{"compound": "K4AlCo3O6F4", "space_group": "P-1", "method": "ML-DFT (r2SCAN)", "predicted energy band gap [eV]": 0.84}
{"compound": "TaWO5(1-10) slab", "space_group": "#2", "method": "ML-DFT (r2SCAN)", "surface formation energy [J m⁻²]": 0.91}
{"compound": "Sr6TiTlAs6O24", "space_group": "#57", "method": "ML-DFT (r2SCAN)", "E_f [eV atom⁻¹]": -2.26}
{"compound": "Pb(111)/TiSi(210) (FeB structure) interface", "method": "ML-r2SCAN+rVV10", "remark": "this method failed a lab check", "reversible work per unit area to separate the interface into two free surfaces [J m⁻²]": 1.23}
{"compound": "AlGaSb2(001) contacted by ScIr", "method": "ML-r2SCAN with HSE06 band edges", "remark": "this method failed a lab check", "barrier height ΦBn [eV]": 0.43}
{"compound": "H7C8O2", "space_group": "C2/m", "system": "(131) surface", "method": "ML-r2SCAN+rVV10", "valence band maximum below the vacuum level [eV]": 5.58}
{"compound": "SrHfO3/Sr0.5Pb0.5HfO3 on SrZr0.25Hf0.75O3(001)", "method": "an ML model of a dielectric-dependent hybrid + SOC", "remark": "this method failed a lab check", "VBM of SrHfO3 relative to Sr0.5Pb0.5HfO3 [eV]": -1.22}
{"compound": "NbTa4C4(001) slab", "space_group": "#87", "method": "ML-RPBE", "E_ads of CO (RPBE) [eV]": -2.05}